Machine-learning estimates, not calculations

surrogate HSE06 run on wurtzite BeO, Sr in interstitial configuration carrying total charge +2 finished: activation energy for migration = 1.65 eV